Approximate values: calculated results with some random noise added.

The CBO (HgI2 relative to In2Se3-oct) for a HgI2/In2Se3-oct heterobilayer, according to approximate r²SCAN+rVV10 with HSE06 band edges, is 1.1 eV.
When a LaOCl/CaI2 heterobilayer is treated with approximate r²SCAN+rVV10 with HSE06 band edges, the CBO (LaOCl relative to CaI2) is about 0.1 eV.
What does approximate r²SCAN+rVV10 with HSE06 band edges give for the CBO (MoTeSe relative to MoSeTe) of MoTeSe on MoSeTe? -0.48 eV.
According to approximate r²SCAN+rVV10 with HSE06 band edges, the CBO (CdCl2 relative to PtTeSe) for a CdCl2/PtTeSe heterobilayer equals 0.95 eV.
Modelling an In2Se3-tet/GaSe heterobilayer with approximate r²SCAN+rVV10 with HSE06 band edges, one finds that the CBO (In2Se3-tet relative to GaSe) is -0.34 eV.
For a GeS/PtSTe heterobilayer, the approximate r²SCAN+rVV10 with HSE06 band edges CBO (GeS relative to PtSTe) is 0.9 eV.
With exchange and correlation described by approximate r²SCAN+rVV10 with HSE06 band edges, the CBO (Mo0.5W0.5Se2 relative to SnS2) for a MoxW1−xSe2 (x = 0.5)/SnS2 heterobilayer is 0.72 eV.
Result for a BiBrTe/BiTeBr heterobilayer, approximate r²SCAN+rVV10 with HSE06 band edges level, CBO (BiBrTe relative to BiTeBr): 0.7 eV.
The table lists the approximate r²SCAN+rVV10 with HSE06 band edges CBO (ZrSe2 relative to PtSeTe) for a ZrSe2/PtSeTe heterobilayer (remark: unreliable, as it has next to no gap) as -1.02 eV.
Density functional theory with approximate r²SCAN+rVV10 with HSE06 band edges puts the CBO (Mo0.5W0.5Te2 relative to HfSeS) for a MoxW1−xTe2 (x = 0.5)/HfSeS heterobilayer at about 0.56 eV.
According to approximate r²SCAN+rVV10 with HSE06 band edges, the CBO (Bi2Te2Se relative to In2Se3-oct) for a Bi2Te2Se/In2Se3-oct heterobilayer equals -0.06 eV.
Note on an YOI/MoS2 heterobilayer: CBO (YOI relative to MoS2) with approximate r²SCAN+rVV10 with HSE06 band edges is 1.9 eV.
